# Surrogate-model predictions for possibly hypothetical materials (not first-principles results)

orthorhombic Cs4Cd2BrClF6 (Immm)
functional: ML-r²SCAN+rVV10
hole mass: 2.17 m_e

monoclinic Ba3Tb4Y2Zn3O15 (C2/c)
functional: ML-r2SCAN
hole mass: 1.88 m_e

triclinic K3TeOF5 (P1)
functional: ML-r2SCAN
hole mass: 25.6 m_e

C22H30Br4O6 (P-1)
functional: ML-r²SCAN+rVV10
hole mass: 9.5 m_e

rhombohedral Cs3NaLu3AgPo7 (R-3m)
functional: ML-r²SCAN+rVV10
hole mass: 0.45 m_e

monoclinic Cs3Rb6Ba2Sr4I21 (Cc)
functional: ML-r²SCAN+rVV10
hole mass: 6.1 m_e

triclinic Gd2Te4O15 (P-1)
functional: ML-r2SCAN
hole mass: 7.1 m_e

NiWO4 (I41md)
functional: ML-r²SCAN+U
hole mass: 2.60 m_e

triclinic Bi2NiRhO6 (P-1)
functional: ML-r²SCAN+U
hole mass: 2.60 m_e

orthorhombic LiSn2N3 (Cmc21)
functional: ML-r2SCAN
hole mass: 1.88 m_e

triclinic C10H10Se4OS (P-1)
functional: ML-r²SCAN+rVV10
hole mass: 4.1 m_e

rhombohedral ordered Mg0.8Hg0.2S (R-3m)
functional: ML-r²SCAN+rVV10
hole mass: 0.99 m_e

rhombohedral MnFe3O8 (R-3m)
functional: ML-r²SCAN+rVV10
hole mass: 2.67 m_e

C18H10S2 (P21/c)
functional: ML-r²SCAN+rVV10
hole mass: 4.6 m_e

triclinic YSc4N5 (P-1)
functional: ML-r2SCAN
hole mass: 0.51 m_e

trigonal RaPtPoO6 (P312)
functional: ML-r²SCAN+rVV10, without spin-orbit coupling, averaged at 300 K, over all directions
mean hole mass: 4.1 mₑ

rhombohedral PaCdNi3AgO8 (R3)
functional: ML-r²SCAN+U
hole mass: 3.4 m_e

triclinic Sr2YMgIn9N12 (P1)
functional: ML-r2SCAN
hole mass: 2.09 m_e

orthorhombic Ca2CdTe2 (Pnma)
functional: ML-r2SCAN
hole mass: 0.54 m_e

Tl4CdV5O15Cl (P4)
functional: ML-r2SCAN
hole mass: 2.73 m_e

monoclinic Sr2MgTl2Sn3O10 (Pm)
functional: ML-r2SCAN
hole mass: 1.32 m_e

orthorhombic LiLaCdSe3 (Cmcm)
functional: ML-r²SCAN+rVV10
hole mass: 1.13 m_e

orthorhombic Lu2OCl4 (Pnna)
functional: ML-r2SCAN
hole mass: 3.7 m_e

triclinic Te16Cs8F3PS3 (P-1)
functional: ML-r²SCAN+rVV10
hole mass: 3.5 m_e

tetragonal ordered ZnGe0.5Si0.5P2 (I-4)
functional: ML-r2SCAN
hole mass: 0.44 m_e

C3H4BrHgN3S (P21/c)
functional: ML-r²SCAN+rVV10
hole mass: 3.8 m_e

monoclinic BaLi2F6 (C2/c)
functional: ML-r2SCAN
hole mass: 9.8 m_e

rhombohedral Li4AuI5 (R3m)
functional: ML-r²SCAN+rVV10
hole mass: 0.94 m_e

orthorhombic ordered Rb0.4Na0.6GaTeSe (I212121)
functional: ML-r²SCAN+rVV10
hole mass: 1.02 m_e

monoclinic Sb8H6Cl2CuN2 (C2/m)
functional: ML-r²SCAN+rVV10
hole mass: 1.01 m_e

BaSrCaH4F2 (P-1)
functional: ML-r2SCAN
hole mass: 0.92 m_e

trigonal Na2Ba(O2)(SO4) (P3)
functional: ML-r²SCAN+rVV10
hole mass: 14.4 m_e